Surrogate-model predictions

With ML-predicted r2SCAN+rVV10, we obtain for Cmcm ScGe2(010) on P6/mmm TaB2(10-11) a work of separation of 2.24 J/m².
Calculations on KYS2(0001) grown on OsAl2(110) with ML-predicted r2SCAN+rVV10 yield a work of separation of 0.44 J/m².
Calculations on LuIr2(100) grown on trigonal La2O3(01-11) with ML-predicted r2SCAN+rVV10 (remark: this method failed a lab check: work of separation) yield a work of separation of 1.51 J/m².
With ML-predicted r2SCAN+rVV10, we obtain for P4/mmm TiAl(110) on Im-3m Ta(100) a work of separation of 3.46 J/m².
Calculations on NbGa3(001) grown on Nb(100) with ML-predicted r2SCAN+rVV10 yield a work of separation of 3.54 J/m².
With ML-predicted r2SCAN+rVV10, we obtain for P4/mmm CoPt(100) on P63/mcm Ti5Si3(10-11) a work of separation of 4.89 J/m².
Calculations on Si2N2O(100) grown on LaInO3(110) with ML-predicted r2SCAN+rVV10 yield a work of separation of 2.5 J/m².
With ML-predicted r2SCAN+rVV10, we obtain for Ta2C(01-11) grown on SrPd2(100) a work of separation of 2.86 J/m².
Calculations on Ag3Sn(001) grown on FeNi3(100) with ML-predicted r2SCAN+rVV10 yield a work of separation of 2.92 J/m².
Calculations on V3Ge(100) grown on MgAu(100) with ML-predicted r2SCAN+rVV10 yield a work of separation of 3.12 J/m².
With ML-predicted r2SCAN+rVV10, we obtain for Lu(10-11) grown on Ni3Sn4(100) a work of separation of 3.57 J/m².
Calculations on P3121 GaPO4(0001) on R-3m Cs2O(0001) with ML-predicted r2SCAN+rVV10 yield a work of separation of 1.11 J/m².
Calculations on AlN(11−20) with a Fe(110) overlayer with ML-predicted r2SCAN+rVV10 (remark: this method failed its lab check) yield a work of separation of 2.57 J/m².
With ML-predicted r2SCAN+rVV10, we obtain for NbAs(001) grown on Ir(111) a work of separation of 5.88 J/m².
With ML-predicted r2SCAN+rVV10, we obtain for NiGe(101) grown on TlBiS2(0001) (remark: this method failed a lab check: work of separation) a work of separation of 0.63 J/m².
With ML-predicted r2SCAN+rVV10, we obtain for Nb6C5(021) grown on MoO3(100) (remark: this method failed a lab check: work of separation) a work of separation of 1.91 J/m².
Calculations on PdGe(011) grown on Na(100) with ML-predicted r2SCAN+rVV10 yield a work of separation of 1.53 J/m².
Calculations on YSi(010) with an Ag(111) overlayer with ML-predicted r2SCAN+rVV10 (remark: this method has passed no lab check, and failed one on pairs that react) yield a work of separation of 1.82 J/m².
Calculations on Ag2O3(010) grown on MgI2(0001) with ML-predicted r2SCAN+rVV10 yield a work of separation of 0.4 J/m².
Calculations on Pm-3m VTc(100) on Pnma SrZrO3(010) with ML-predicted r2SCAN+rVV10 (remark: this method failed a lab check: work of separation) yield a work of separation of 3.15 J/m².
With ML-predicted r2SCAN+rVV10, we obtain for TiB(101) with a Pt(111) overlayer (remark: this method has passed no lab check, and failed one on pairs that react) a work of separation of 4.55 J/m².
Calculations on NbAs(101) grown on Nb5B6(010) with ML-predicted r2SCAN+rVV10 yield a work of separation of 3.73 J/m².
With ML-predicted r2SCAN+rVV10, we obtain for CdAs2O6(10-10) grown on tetragonal ZrO2(001) a work of separation of 2.49 J/m².
With ML-predicted r2SCAN+rVV10, we obtain for BaF2(110) with a La(001) overlayer (remark: this method failed a lab check: a work of adhesion's change between two substrates) a work of separation of 0.67 J/m².